Rough figures, taken from calculations and perturbed at random

Crystal & System & Functional & Remark & Energy of the 0/-2 transition above the valence band top [eV] \\
\hline
monoclinic HfO2 & 1NN complex of a single Ba atom replacing Hf with the Ca_Hf substitutional defect & approximate HSE06 & the host may rearrange around Ba_Hf–Ca_Hf(0); the host may rearrange around Ba_Hf–Ca_Hf(-2) & 2.41 \\